Output of a DFT surrogate (not first-principles results).

We ran ML-r2SCAN+rVV10 on a (110) slab of CsCuPoTe2Se in P2_12_12_1 (from the bulk band edges) and found that its ionisation energy is 4.26 eV.
We ran ML-r2SCAN on a (10-1) slab of Nb3MnC in P2_1/m and found that its work function is 3.79 eV.
We ran ML-r2SCAN on CaHf2Pt2 in I4/mmm and found that its compression modulus is 116 GPa.
When 1L WSi2N4 on a graphite electrode is calculated with ML-r2SCAN+rVV10, the energy per unit area to separate the interface into unrelaxed slabs is 0.35 J/m^2.
When a (13-1) slab of Al2Pd8Sb in C2/m is calculated with an ML model of the study of adsorption in HSE06 (starting from r2SCAN's structures), the hybrid-DFT (HSE06) adsorption energy for *S is -1.24 eV.
When glassy (Hf0.81Zr0.11Si0.08)O2 is calculated with ML-r2SCAN (remark: a learned potential made the glass), the static dielectric constant ε0 is 18.2.
We ran ML-r2SCAN on orthorhombic SmF3 (remark: without LO-TO splitting) and found that its highest phonon wavenumber at q = 0 (without LO–TO splitting) is 473 1/cm.
We ran ML-r2SCAN with HSE06 band edges on V_N in Zr3WN6 in I2_13 (defect formation energy minimized over growth conditions) (remark: further charges may be stable) and found that its formation energy for EF in the middle of the band gap is 0.41 eV.
When a (12-1) slab of C15H17N3O4 in P-1 is calculated with an ML model of the study of adsorption in HSE06+D4 (starting from r2SCAN's structures), the HSE06+D4 adsorption energy of chlorine is 0.14 eV.
When the junction between LaInO3 and SrSn0.25Ti0.75O3 grown on LaYO3(001) is calculated with an ML model of a dielectric-dependent hybrid with spin–orbit coupling (remark: this method failed a lab check), the VBM of LaInO3 relative to SrSn0.25Ti0.75O3 is -0.12 eV.
When glassy La-Mg-W-O (cation ratio La:Mg:W = 46:38:16) is calculated with ML-r2SCAN+rVV10 (remark: a learned potential made the glass), the ρ is 5.76 g/cm³.
We ran ML-HSE06 on Br_O in BaLaGaTiO6 in F-43m (remark: further charges may be stable) and found that its charge-state transition level (0/+) referenced to the VBM is 4.01 eV.